Estimates from a network trained on simulations for materials that may not exist (not calculations):

[ML-r2SCAN] CuZn2AlSe4 in I-42m, neutral vacant Se site, selenium chemical potential at its upper limit: formation enthalpy = 3.69 eV
[an ML model of the study of a defect (r²SCAN+rVV10, against HSE06's band edges, with one trapped carrier's self-interaction removed)] AgMg2GaSe4 in I-42m, Co interstitial (remark: further charges may be stable): ΔHf of the defect at EF = E_VBM + Eg/2 in its most favorable growth limit = 1.88 eV
[ML-r2SCAN] copper strontium tin selenide in Ama2, neutral vacant Cu site, copper chemical potential at its upper limit: formation enthalpy = 0.27 eV
[ML-r2SCAN] CaCuZnIn2 in Imm2: predicted band gap = 0.00 eV
[ML-r²SCAN+rVV10] bilayer ThNI (remark: this method failed a lab check): W_sep = 0.277 J m-2
[ML-r2SCAN] ZrRhIrGa in I-4m2: rigidity modulus = 85 GPa
[ML-r2SCAN] Ra2Sc2O5 in P4/mmm, at 300 K: lattice thermal conductivity κ_pure of isotopically pure material = 3.6 W m⁻¹ K⁻¹
[ML-r²SCAN+rVV10 with HSE06 band edges] monolayer BiOI contacted by NiTe2 (remark: this method failed a lab check): electron Schottky barrier = -0.15 eV
[ML-r²SCAN+rVV10 with HSE06 band edges] Ra3Zr2S7 in I4122, Ra vacancy, in the growth that favours it most (remark: further charges may be stable): defect formation energy at mid-gap = 1.72 eV
[ML-r2SCAN] FeGeP6 in C2/m: predicted band gap = 0.00 eV
[ML-r2SCAN] Ba3SrZrN4 in Pnna (remark: without LO-TO splitting): highest phonon wavenumber at q = 0 (without LO–TO splitting) = 660 cm-1
[ML-HSE06] ZnTiTa2O8 in P2: predicted band gap = 4.57 eV